crystalline ZnWN2 gate on HfO2 by ML-r²SCAN (remark: a learned potential made the glass) => rigid work of separation 2.03 J/m²
Co3Tc on amorphous ZrO2 with 4.5 O/nm² between them by ML-r²SCAN (remark: a learned potential made the glass) => rigid work of separation 2.68 J/m²
Ca3Nb on amorphous HfSiO4 by ML-r²SCAN (remark: a learned potential made the glass) => rigid work of separation 2.80 J/m²
crystalline MgCr gate on Al2O3 by ML-r²SCAN (remark: a learned potential made the glass) => rigid work of separation 2.30 J/m²
AgAl on amorphous SiO2 by ML-r²SCAN (remark: a learned potential made the glass) => rigid work of separation 0.35 J/m²
Zr3Pb on amorphous SiO2 by ML-r²SCAN (remark: a learned potential made the glass) => rigid work of separation 0.99 J/m²
Pd3Au gate on ZrO2 by ML-r²SCAN (remark: a learned potential made the glass) => rigid work of separation 1.08 J/m²
crystalline V3Ru gate on Al2O3, with 7 O/nm² at the interface by ML-r²SCAN (remark: a learned potential made the glass) => rigid work of separation 2.11 J/m²
Os3Pd on amorphous HfO2 by ML-r²SCAN (remark: a learned potential made the glass) => rigid work of separation 1.68 J/m²
largely disordered Pb3Cu on amorphous HfO2 by ML-r²SCAN (remark: a learned potential made the glass) => rigid work of separation 0.29 J/m²
TaTi gate on SiO2 by ML-r²SCAN (remark: a learned potential made the glass) => rigid work of separation 3.15 J/m²
crystalline Zr3ScN4 gate on ZrO2 by ML-r²SCAN (remark: a learned potential made the glass) => rigid work of separation 2.49 J/m²
crystalline Mo3Ta gate on HfO2 by ML-r²SCAN (remark: a learned potential made the glass) => rigid work of separation 2.77 J/m²
LaPt on amorphous Al2O3 by ML-r²SCAN (remark: a learned potential made the glass) => rigid work of separation 2.33 J/m²
Ga3W on amorphous Al2O3 by ML-r²SCAN (remark: a learned potential made the glass) => rigid work of separation 0.64 J/m²
crystalline TiWN2 gate on HfSiO4, with 7 O/nm² at the interface by ML-r²SCAN (remark: a learned potential made the glass) => rigid work of separation 2.80 J/m²
Ba3Zn on amorphous ZrO2 by ML-r²SCAN (remark: a learned potential made the glass) => rigid work of separation 2.90 J/m²
crystalline Re gate on HfO2, with 7 O/nm² at the interface by ML-r²SCAN (remark: a learned potential made the glass) => rigid work of separation 1.85 J/m²
Co3Ru gate on ZrO2, with 4.5 O/nm² at the interface by ML-r²SCAN (remark: a learned potential made the glass) => rigid work of separation 2.50 J/m²
Co3Ni on amorphous HfSiO4 by ML-r²SCAN (remark: a learned potential made the glass) => rigid work of separation 1.14 J/m²
crystalline Nb3TlN4 on amorphous HfSiO4 by ML-r²SCAN (remark: a learned potential made the glass) => rigid work of separation 0.84 J/m²
Pt3Bi gate on HfSiO4, with 4.5 O/nm² at the interface by ML-r²SCAN (remark: a learned potential made the glass) => rigid work of separation 1.26 J/m²
Ti3Ba gate on Al2O3 by ML-r²SCAN (remark: a learned potential made the glass) => rigid work of separation 2.24 J/m²
Ir3Tc gate on ZrO2 by ML-r²SCAN (remark: a learned potential made the glass) => rigid work of separation 2.21 J/m²